Surrogate-model predictions

One F atom in an interstitial position in the first coordination shell of a single Na interstitial in 4H-SiC was studied in surrogate HSE06 (remark: shallow levels aren't counted), where its location of ε(+2/0) above the valence band edge equals 0.57 eV.

A Te_O substitution beside Ca on the Hf site in m-HfO2 was studied in ML-predicted HSE06 (remark: shallow levels aren't counted), where its ε(+4/+2) above the valence band maximum equals 1.41 eV.

Within ML-HSE06, an extra, interstitial oxygen atom beside calcium replacing a silicon atom in α-quartz SiO2 (remark: shallow levels aren't counted) is found to have a ε(-1/-2) − E_V of 4.29 eV.

Within ML-HSE06, the Cd_Ga-Ni_i pair in wurtzite GaN (P63mc) (remark: shallow levels aren't counted) is found to have a ε(+1/0) referenced to the valence band edge of 1.36 eV.

A complex of a manganese atom occupying an aluminum site and tungsten replacing an aluminum atom in wurtzite AlN was studied in ML-HSE06 (remark: shallow levels aren't counted), where its thermodynamic charge transition level (+1/0) from the valence band equals 3.05 eV.

Mo on S's site next to Ta on Mo's site in bulk 2H-MoS2 was studied in estimated HSE06 (remark: shallow levels aren't counted), where its ε(0/-1) − E_V equals 1.15 eV.

Ga on Si's site next to Na on Si's site in Si-I was studied in ML-predicted HSE06 (remark: shallow levels aren't counted), where its +1/0 level, VBM-referenced equals 0.19 eV.

Within estimated HSE06, the Y_Si substitutional defect as a nearest neighbour of one Y atom in place of a host Si atom in beta-Si3N4 (remark: shallow levels aren't counted) is found to have a E(-1/-2) − E_VBM of 1.71 eV.